Estimates, from a fitted model

# ML-estimated electron effective mass [m₀]; ML-estimated bulk modulus [GPa]; ML-estimated atomic volume [Å³]; ML-estimated band gap [eV]; ML-estimated ΔH_f [eV/at.]
cesium hydrosulfide (CsHS) | 0.57 14 27 4.45 -0.93
cubic lead tetrabromide (PbBr4) (P-43m) | 0.97 11 37 2.16 -0.54
Nd0.3Tm1.7Se1.857O1.142 | 1.19 80 21 2.04 -2.86
Sr0.98Y0.02SnO3 | 0.372 170 13.1 4.39 -2.62
Zn1.45Sc1.056Pr0.044Sn0.45O4 | 0.397 170 11.8 4.16 -2.69
cubic InP0.87Sb0.13 (F-43m) | 0.056 65 26 1.04 -0.31
rhombohedral thulium(III) telluride (Tm2Te3) (R-3c) | 0.435 41 33 1.27 -1.52
Sn0.423Cd1.45In1.1Co0.027O4 | 0.198 160 12.8 2.85 -1.67
Mg1.51Cd2.49Se4 | 0.174 51 27 2.61 -0.99
Mg3GeB6C7 | 0.59 140 9.6 2.38 -0.11
HoH2IN2 | 0.89 34 16.0 2.86 -0.86
Y2MgS4 | 0.55 70 24 3.31 -2.18
Cu2FeScO5 | 7.4 150 10.8 1.67 -1.91
Fe2In2Se3 | 0.76 43 21 0.53 -0.40
RbHgSb | 0.0497 23 36 0.29 -0.39
GaInZn2Se5 | 0.142 46 25 2.16 -0.76
rubidium phosphide (Rb3P) | 0.183 14 41 0.87 -0.34
MgAs2 | 0.283 41 24 1.58 -0.41
C4.99Tb0.01H11O2As | 3.51 9 9.7 4.93 -0.30
BeSi2 | 0.388 100 15.2 0.60 0.00
Nb3N5 | 0.65 290 10.7 1.40 -0.96
Fe2GaInO5 | 0.338 170 11.5 2.09 -1.81
Mg2Si0.9Ge0.1 | 0.364 55 21 0.80 -0.24
TlNdSe3 | 0.412 42 28 1.22 -1.20